Estimated by a model fitted to DFT

ML-r²SCAN+rVV10 predicts that the interface between Sc(0001) and CaMoO<sub>4</sub>(001) (remark: this method failed a lab check: a work of adhesion's change between two substrates) has a separation work of 3.3 J m⁻².